A fitted model's guesses for possibly hypothetical materials.

- K<sub>16</sub>O<sub>7</sub>(O<sub>2</sub>) (space group I4/mmm, no. 139): ML-r2SCAN average electron effective mass 0.7 m_0
- Li<sub>4</sub>CrFeGe<sub>3</sub>O<sub>12</sub> (space group Cm, no. 8): ML-r2SCAN+U average electron effective mass 9 m_0
- LaVAs<sub>2</sub>O<sub>7</sub> (space group P2<sub>1</sub>/c, no. 14): ML-r2SCAN+U average electron effective mass 16 m_0
- olivine-type NaLuGeO4: ML-r2SCAN average electron effective mass 0.4 m_0
- GaCl<sub>3</sub> (space group P-31m, no. 162): ML-r2SCAN+rVV10 average electron effective mass 0.7 m_0
- BiPoONF<sub>2</sub> (space group Pmm2, no. 25): ML-r2SCAN average electron effective mass 0.5 m_0
- Sr<sub>3</sub>GeO<sub>4</sub> (space group Pa-3, no. 205): ML-r2SCAN average electron effective mass 1.5 m_0
- InGaReI<sub>6</sub> (space group P4<sub>2</sub>/nmc, no. 137): ML-r2SCAN+rVV10 average electron effective mass 1.8 m_0
- KCdBr<sub>2</sub>Cl (space group P2<sub>1</sub>/m, no. 11): ML-r2SCAN+rVV10 average electron effective mass 0.4 m_0
- KAgTiSe<sub>3</sub> (space group Cmcm, no. 63): ML-r2SCAN+rVV10 average electron effective mass 0.9 m_0
- LuSc<sub>2</sub>Ga<sub>2</sub>BiB<sub>2</sub>O<sub>12</sub> (space group Cc, no. 9): ML-r2SCAN average electron effective mass 2.1 m_0
- C<sub>6</sub>H<sub>11</sub>NO<sub>3</sub>S (space group I4, no. 79): ML-r2SCAN+rVV10 average electron effective mass 4 m_0